A fitted model's guesses (not calculations):

Q: What does ML-r2SCAN+rVV10 give for Pm-3m SrTiO3(100) on Pm-3m KNiF3(100) (remark: this method failed a lab check)?
A: The work of separation (WoS) is 2.3 J/m2.

Q: What does ML-r²SCAN give for potassium scandium neptunium sulfide (K₂Sc₂NpS₆) (space group No. 12)?
A: The hole effective mass is 13 m_0.

Q: What does ML-r2SCAN with HSE06's shift give for amorphous GaSiSe (atomic ratio Ga:Si:Se = 19:10:71) (remark: a learned potential made the glass; this method failed a lab check)?
A: The estimated optical band gap (Tauc) is 1.6 eV.

Task: estimate the ML-r²SCAN result for the (101̄) facet of lanthanum scandium aluminum oxide (La₃Sc₂AlO₉) (space group No. 15).
Answer: VBM depth below vacuum 6.0 eV

Q: What does ML-r²SCAN give for a dilute Sn solute in ruthenium metal (space group No. 194)?
A: The enthalpy of solution from the pure element is 0.8 eV.

Task: estimate the ML-r2SCAN with HSE06 band edges result for a HfMo₂/AlN(0001) stack (remark: this method failed a lab check).
Answer: electron injection barrier 3.1 eV

Q: What does ML-r2SCAN with hybrid band edges give for the SiGe₃–a-Ti₃N₄ interface (remark: a learned potential made the glass; this method failed a lab check)?
A: The electron barrier height is 0.4 eV.

Task: estimate the ML-r²SCAN result for the crystalline Re₃Ni/a-HfSiO₄ interface, with 2 interfacial O atoms per nm² (remark: a learned potential made the glass; this method failed a lab check).
Answer: EWF 4.8 eV

Task: estimate the ML-r2SCAN with hybrid band edges result for the GaN–a-Hf₀.₈P₀.₂O₁.₈N₀.₂ interface (remark: a learned potential made the glass; this method failed a lab check).
Answer: electron barrier height 2.2 eV

Q: What does ML-r²SCAN give for rubidium cadmium oxide (Rb₂CdO₂) (space group No. 14)?
A: The hole effective mass is 7 m_0.

Q: What does ML-r2SCAN with hybrid band edges give for amorphous Ge0.9La0.1O1.42N0.35 on InGaAs2 (remark: a learned potential made the glass; this method failed a lab check)?
A: The electron barrier height is 1.6 eV.

Task: estimate the ML-r²SCAN result for lithium barium tin telluride (Li₂BaSn₂Te₄) (space group No. 166).
Answer: modulus of rigidity (G) 19 GPa

Q: What does ML-r²SCAN give for the Ba-Sr-In-Pd compound Ba₃Sr₃In₄Pd₄ (space group No. 74)?
A: The bulk resistivity at room temperature is 93 μΩ cm.

Task: estimate the ML-r²SCAN result for hafnium oxide (Hf₃O) (space group No. 12).
Answer: modulus of rigidity (G) 89 GPa

Task: estimate the ML-r²SCAN result for Th5ZnAu2 (space group P4/m).
Answer: modulus of rigidity (G) 25 GPa

Task: estimate the ML-r2SCAN+rVV10 result for a dilute Si solute in bismuth (space group No. 166).
Answer: enthalpy of solution from the pure element 1.2 eV